Estimates, from a fitted model

ML-estimated atomic volume [Å³]:
VSeO$_{3}$ = 12.97
Ca$_{2}$Ag$_{0.15}$Au$_{0.85}$N = 20.1
KSiP$_{2}$O$_{7}$F = 12.98
BeH$_{8}$SeO$_{8}$ = 9.73
TlHgAsO$_{3}$ [#64] = 18.00
Na$_{2}$MgGe = 24.9
TmZn$_{2}$Ge$_{2}$ = 18.59
H4SnO4 = 8.76